Properties predicted by machine learning.

We ran ML-r2SCAN+rVV10 on HfCu2TeSe2 in C2/m, monoclinic and found that its average electron effective mass is 0.69 m_e.